Estimated by a model fitted to DFT

ML-predicted r2SCAN+rVV10 run on Ba(110) on C(111) (diamond structure) (remark: this method failed its lab check) finished: separation work = 1.22 J/m²
ML-predicted r2SCAN+rVV10 run on TiAl(101)/TaN-terminated Ta2N(−12−11) interface (remark: this method has passed no lab check, and failed one on pairs that react) finished: separation work = 3.89 J/m²
ML-predicted r2SCAN+rVV10 run on R-3m B(01-12) on R3m InSe(0001) finished: ideal work of separation (W_sep) = 1.81 J/m²
ML-predicted r2SCAN+rVV10 run on ThRh3(110) on an AlB2(0001) substrate finished: ideal work of separation (W_sep) = 5.22 J/m²
ML-predicted r2SCAN+rVV10 run on P21/c MoO2(10-1) on R-3m KLaTe2(0001) (remark: this method failed a lab check: work of separation) finished: ideal work of separation (W_sep) = 0.46 J/m²
ML-predicted r2SCAN+rVV10 run on W(110) on Pb-ended PbTiO3(100) (tetragonal perovskite structure) (remark: this method failed a lab check: a work of adhesion's change between two substrates) finished: separation work = 1.29 J/m²
ML-predicted r2SCAN+rVV10 run on Au(100) on a Ti5Si4(001) substrate finished: ideal work of separation (W_sep) = 3.51 J/m²
ML-predicted r2SCAN+rVV10 run on Ir(110) on a NbGa3(101) substrate finished: ideal work of separation (W_sep) = 4.7 J/m²